Estimates, from a fitted model

For each compound: ML-estimated C_12 [GPa]; ML-estimated indentation hardness [GPa]
CaCo3SnF12 = 49, 3.04
SnCd5 = 43, 0.68
Fe0.38Ni0.62 (Fm-3m, #225) = 150, 1.65
Eu3AlAgSe5 = 28, 2.22
Y2MnZn2Pd2 = 66, 4.47
BaSi3 = 36, 3.76
NdMn5RuGe6 (P6/mmm, #191) = 68, 7.2
RhCO3 = 110, 7.2
Pt2.97Pd0.03Te = 130, 2.62
Ca3Sc2Cl3F9 = 24, 2.31
Ti0.83V0.17 (Im-3m, #229) = 90, 2.21
Cd2Ge = 38, 2.08
HGdO2 = 80, 4.97
Cs2BeBr2Cl2 = 9, 0.58
Mo3Sb3.93Te3.07 = 61, 4.31
SrCaAl2TeSe4 = 26, 2.77
Cs2LiBiCl6 (Fm-3m) = 12, 0.75
YbRu2Si2 = 80, 8.7
WBi2 = 57, 1.95
As0.81Ni0.19 (Fm-3m, #225) = 51, 5.6
HfC0.6O0.6 (Fm-3m, #225) = 130, 18.8
Mn3V2Fe2O11 = 80, 6.4
Ti(WO4)2 = 74, 5.2
Nb0.8Mo0.2 = 140, 2.33
RbAlS2 = 15, 1.31
FCl = 5.4, 0.67
Cs2NaCl3 = 10, 0.284
RbScI4 = 7.9, 0.71
BaYbAl2Ge2N5O2 = 80, 12.9
Co7Cu = 150, 1.94
O0.85Se0.15 (P63/mmc, #194) = 9, 1.22
PbZn0.02Nb0.98O3 = 80, 4.70